Learned estimates of DFT results for possibly hypothetical materials (not first-principles results)

| formula | symmetry | case | functional | remark | result |
|---|---|---|---|---|---|
| lanthanum palladium germanide La2PdGe6 | Cmce, No. 64 | (010) surface | ML-DFT (PBEsol) | - | surface formation energy 1.14 J m-2 |
| amorphous Si50La36Y14 oxide | - | - | an ML model of a learned potential | - | mass density ρm 4.36 g/cm3 |
| magnesium tantalum nickel oxide MgTa4NiO12 | Pn-3, No. 201 | - | ML-r2SCAN+U | - | estimated band gap 3.55 eV |
| calcium magnesium zinc oxide Ca4MgZnO6 | P21/m, No. 11 | - | ML-r2SCAN meta-GGA | - | bulk modulus B 128 GPa |
| CaCN2 (010) | Pbca, No. 61 | - | ML-r2SCAN meta-GGA | - | surface formation energy 0.69 J m-2 |
| Si26B32N42 glass (at.%, ρ = 2.087 g/cm³) | - | - | ML-r2SCAN+rVV10 | a learned potential made the glass | Young's modulus E 137 GPa |
| Th3CaC4 | R-3m | - | ML-r2SCAN+rVV10 | - | G-modulus 53 GPa |
| Ti-Nb-Mn compound Ti3NbMn8 | P3m1, No. 156 | - | ML-DFT (PBEsol) | - | ΔHf -0.24 eV per atom |